Task: estimate the ML-r2SCAN result for a-TaFeP (atomic ratio Ta:Fe:P = 77:3:20) (remark: a learned potential made the glass).
Answer: energy of formation ΔE$_f$ -0.27 eV atom⁻¹

Task: estimate the ML-HSE06 with spin–orbit coupling result for the AlGaAs (Al fraction 0.3125)/InGaAs (In fraction 0.4375) interface, (001) orientation, at the in-plane lattice constant of In$_{0.0625}$Ga$_{0.9375}$As (remark: this method failed a lab check).
Answer: valence band offset ΔE$_v$ (positive if lower in the second layer) -0.31 eV

Task: estimate the ML-r2SCAN+rVV10 result for the FeB-type TiB(101)/Pd(001) interface (remark: this method failed a lab check).
Answer: ideal work of separation (W$_{sep}$) 4.59 J m⁻²

Task: estimate the ML-r2SCAN with hybrid band edges result for a-Ga$_{0.8}$Sc$_{0.2}$O$_{1.5}$ deposited on 4H-SiC (remark: a learned potential made the glass; this method failed a lab check).
Answer: conduction-band offset ΔE$_c$ (insulator relative to the semiconductor) -0.59 eV

Task: estimate the ML-r2SCAN result for monoclinic Cs$_2$K$_3$In$_5$Se$_{10}$ [C2/c].
Answer: high-frequency dielectric constant ε$_∞$ (r2SCAN) 4.73

Task: estimate the ML-HSE06 with spin–orbit coupling result for the AlPSb (Sb fraction 0.25)/SiGe (Ge fraction 0.875) interface, (110) orientation, at the in-plane lattice constant of InAs (remark: this method failed a lab check).
Answer: conduction band offset ΔE$_c$ (positive if lower in the first layer) -0.53 eV

Task: estimate the ML-r2SCAN result for a neutral Sc vacancy defect (VSc) in orthorhombic Sc$_{15}$In$_6$Co$_3$Ag$_2$Rh$_2$ [Cmcm] (in the scandium-rich limit).
Answer: E$_f$ 1.25 eV

Q: What does ML-r2SCAN give for a-NiSrP (atomic ratio Ni:Sr:P = 86:4:10) (remark: a learned potential made the glass; the modulus is about 15% above a fully relaxed glass's)?
A: The modulus of elasticity is 109 GPa.

Q: What does ML-r2SCAN+rVV10 give for the B-type pentoxide-type Ta$_2$O$_5$(110)/Ti(0001) interface (remark: this method failed a lab check)?
A: The ideal work of separation (W$_{sep}$) is 3.03 J m⁻².

Task: estimate the ML-r2SCAN+rVV10 with HSE06 band edges result for P-3m1 HfS2(0001) on Fdd2 Sr3P4(100).
Answer: valence band offset ΔE$_v$ (positive if lower in the substrate) -0.86 eV

Task: estimate the ML-r2SCAN result for an amorphous SiO$_2$–HfO$_2$ dielectric stack incorporating a layer of Dy–B–O with cation fractions of 75% Dy and 25% B (remark: a learned potential made the glass; this method failed a lab check; the HfO2 is largely crystalline).
Answer: threshold voltage shift ΔV$_{th}$ -0.310 V

Q: What does ML-HSE06 give for BaZnS2 [Pnma]?
A: The high-frequency relative permittivity is 5.04.